Rough figures, taken from calculations and perturbed at random

approximate HSE06 hybrid DFT predicts that F on O's site next to La on Al's site in alpha-Al2O3 (R-3c) (remark: the host may rearrange around F_O–La_Al(+3)) has a triple donor level (3+/2+) above Ev of -0.33 eV. approximate HSE06 hybrid DFT gives a pair made of an Al substitutional on Hf and a Sr substitutional on Hf in baddeleyite-type HfO2 (remark: the host may rearrange around Al_Hf–Sr_Hf(+1); a lower state of Al_Hf–Sr_Hf(+1) may be missing; the host may rearrange around Al_Hf–Sr_Hf(0)) a donor level (+/0) above Ev of 0.78 eV.